Machine-learning estimates, not calculations

Task: estimate the ML-HSE06 result for Be substituting for Hf paired with Mg substituting for Hf in m-HfO2.
Answer: binding energy (positive if they attract) (Fermi level at the conduction band's bottom) -0.53 eV